Wherever a method is named below, the value is a machine-learned estimate of what it would give, not a calculation or measurement. Some random noise has been added.

The table lists the ML-predicted HSE06 neutral complex binding energy for a single Cl interstitial and Bi at a site normally held by Ge in adjacent positions in the Ge (Fd-3m) lattice as about 0.3 eV.
Question: For Ga2O3 containing the Cd-on-Ga substitution and Ba occupying one Ga site as nearest neighbours (remark: all defects neutral), what is the pair binding energy in ML-predicted HSE06? Answer: -0.05 eV.
For the RuAl(110)/Y-ended aluminium diboride-type YB2(11-21) junction incorporating H at 9.1 atoms per nm² (remark: not checked against measurements), the interfacial work of separation (both surfaces relaxed, impurity retained by the one that binds it more strongly) at the ML-predicted r2SCAN level of theory is 1.75 J/m².
ML-predicted HSE06 puts the pair stabilization energy (energy saved by combining two neutral defects into a neutral complex) for the first-neighbour pair formed by one Hf atom in place of a host Ge atom and Nb occupying one Si site in SiGe (F-43m) at 2.16 eV.
Within the ML-predicted HSE06 approximation, the defect-defect binding energy for the Pd-on-In substitution as a nearest neighbour of Mo at a site normally held by In in bixbyite In2O3 (remark: all defects neutral) takes the value about 0.42 eV.
The predicted pair binding energy (neutral charge states, negative if unbound) for an extra Mn atom between lattice sites paired with a single Se atom replacing Si at nearest-neighbour distance in silicon, using ML-predicted HSE06, is about 0.47 eV.
The work of separation after relaxation that ML-predicted r2SCAN+rVV10 assigns to a film of Cr(110) on lithium niobate-type LiTaO3(10-10) with 9.2e14 S atoms per square centimetre at the interface (remark: this method failed a lab check: a work of adhesion's change between two substrates) is 0.5 J/m2.
Q: What is the ML-predicted r2SCAN segregation energy (dopant energy at the best interface site minus that inside the semiconductor) for substitutional S on the Si site at the buried interface of PdGe (MnP type)-covered Si(111) (remark: an idealized interface)? A: -1.48 eV.
The pair binding energy (energy of the isolated neutral defects minus that of the neutral pair) for a single Pt atom replacing Hf paired with an extra Cl atom between lattice sites at nearest-neighbour distance in HfSiO4, according to ML-predicted HSE06, is about 2.7 eV.
The short answer is that the ML-predicted r2SCAN+rVV10 work of adhesion (energy per area to part the interface into relaxed surfaces, leaving the impurity where the energy is lower) for the W(110)/LaPO4(010) (monazite structure) stack with Cl impurities at 9.3e14 cm⁻² between the layers (remark: this method failed a lab check: a work of adhesion's change between two substrates) is 0.2 J/m².
The ML-predicted HSE06 number for the pair binding strength (energy by which the neutral pair lies below its separate neutral constituents) of a defect pair in Hf0.5Zr0.5O2 in hafnia's polar orthorhombic form, with Hf and Zr in alternate (001) planes with Co substituting for Zr next to interstitial C is about 3.61 eV.
We consider a substitutional C atom at the interface between Lu5Si3 and Si(001) (remark: an idealized interface), for which the ML-predicted r2SCAN segregation energy (best interface site versus semiconductor bulk, negative values favour pile-up) is about -0.8 eV.
The ML-predicted r2SCAN number for the segregation energy (best interface site versus semiconductor bulk, negative values favour pile-up) of the Er5Si3/SiGe(001) heterointerface hosting interstitial Ta (remark: an idealized interface) is -2.5 eV.
For an extra H atom between lattice sites at the interface that Si(110) forms with Ti3Rh5 (relaxed from COD 1523696) (remark: an idealized interface), the ML-predicted r2SCAN best-site segregation energy (interface minus semiconductor interior) is -1.30 eV.
At the ML-predicted r2SCAN+rVV10 level, the relaxed work of adhesion for the NiAl(110)/N-ended ε-Fe2N-type Ta2N(-12-11) interface with B at a coverage of 0.44 ML (remark: this method has passed no lab check, and failed one on pairs that react) is about 3.47 J/m2.
The ML-predicted HSE06 value of the pair dissociation energy (energy needed to split the neutral pair into isolated neutral defects) for a single Ru interstitial and a single Fe interstitial in adjacent positions in the GaSb (F-43m) lattice is 2.04 eV.
Applied to the nearest-neighbour pair of H on the Si sublattice and the P-on-Ge substitution in SiGe, ordered as zinc blende (the real alloy is random), ML-predicted HSE06 gives the defect-pair binding energy (all species neutral, positive for attraction) as 2.0 eV.
